Machine-learning estimates for possibly hypothetical materials (not calculations).

crystal  theory  remark  energy of formation [eV atom⁻¹]
amorphous La57Si43 oxide  ML-r²SCAN  a learned potential made the glass  -3.43
silicon lanthanum oxynitride glass (La/(Si+La) = 0.1, N/(N+O) = 0.2)  ML-r²SCAN  a learned potential made the glass  -2.55